According to an ML model of an optimally tuned hybrid with spin-orbit coupling, Gd₂W₂O₉ [P2/c, No. 13] has a predicted band-gap energy of 5.13 eV.
At the ML-DFT-HSE06 level, MgAl₂Sc₄O₁₂ [C2, No. 5] shows a predicted band-gap energy of 4.95 eV.
According to ML-DFT-HSE06, K₂VMoF₆ [I4̄3m, No. 217] has a predicted band-gap energy of 2.94 eV.
According to ML-DFT-HSE06, AgZnGa [Pna2₁, No. 33] has a predicted band-gap energy of 0.00 eV.